Estimates for ideal, clean interfaces

Formula	Theory	Remark	Work of separation [J/m²]
cubic TiIr3 (100) with a tetragonal V8N (100) overlayer	ML-predicted r2SCAN+rVV10	-	6.5
P4/mmm CoPt(101) on Fm-3m AcH2(111)	ML-predicted r2SCAN+rVV10	-	2.6
Pbcn V2C(010) on R-3c ZnCO3(10-14)	ML-predicted r2SCAN+rVV10	this method failed a lab check: work of separation	1.9
spinel ZnCr2O4 (100) with an orthorhombic SrHfO3 (010) overlayer	ML-predicted r2SCAN+rVV10	-	2.3